Neural-network predictions for possibly hypothetical materials (not simulated directly)

TlSb<sub>3</sub>S<sub>5</sub> (space group P2<sub>1</sub>/c, monoclinic) by ML-r²SCAN+rVV10 -> effective hole mass 1.44 mₑ
Rb2SbScTe4 (space group P2/m) by ML-r²SCAN+rVV10 -> effective hole mass 0.64 mₑ